Calculated results with some random noise added

Within approximate HSE06, the silicon-silicon pair (Si_Hf–Si_Hf) in baddeleyite-type HfO2 is found to have an Eb for neutral pair from neutral constituents (positive means attraction) of 0.95 eV.